Surrogate-model predictions

Within surrogate r2SCAN+rVV10, a Ta3Al2C(100) (P4132)/LaNi2(100) (Fd-3m) junction is found to have a work of separation W_sep of 3.85 J/m².